Estimates for ideal, clean interfaces

Crystal, Functional, Work of interfacial separation [J/m²]
P63/mmc Zr(10-10) on top of Pm-3n Nb3Pt(110), ML-r2SCAN+rVV10, 4.34